Machine-learning estimates, not calculations

Calculations on the Zr_Hf-H_i pair in monoclinic HfO2 with ML-HSE06 (remark: shallow levels aren't counted) yield a thermodynamic charge transition level (+1/-1) from the valence band of 4 eV.
With ML-estimated r2SCAN, we obtain for Re on Ga moving with a neighbouring V_Ga in charge state +1 in GaAs (zinc-blende) a migration enthalpy of 2.44 eV.
Calculations on Fe(Ge) diffusing via V(Ge) with charge -5 in GeO2 (rutile) with ML-predicted r2SCAN yield a hopping barrier for long-range diffusion of 2.47 eV.
With ML-estimated HSE06, we obtain for Re occupying one Zn site adjacent to an interstitial H atom in wurtzite ZnO (remark: shallow levels aren't counted) a location of ε(+1/0) above the valence band edge of 2.44 eV.
Calculations on the Cl_Si-Zn_C pair in 3C-SiC with ML-HSE06 yield a Fermi-level-dependent binding energy at the conduction band's bottom of 2.88 eV.
Calculations on In on Al's site next to interstitial vanadium (V, which isn't a vacancy) in rhombohedral LaAlO3 (R-3c) with ML-estimated hybrid DFT (HSE06) yield a binding energy (positive if they attract) (between neutral defects) of 0.26 eV.
With estimated HSE06, we obtain for a nearest-neighbor pair of a Si_Ga substitution and a Ca_Ga substitution in β-Ga2O3 (C2/m) a binding energy (positive if they attract) (Fermi level at the conduction band's bottom) of 0.56 eV.
With ML-predicted HSE06, we obtain for Sc on Y's site next to a vacancy of Y in C-type Y2O3 a binding energy (positive if they attract) (Sc_Y(0) + v_Y(+1) → Sc_Y–v_Y(+1)) of 0.53 eV.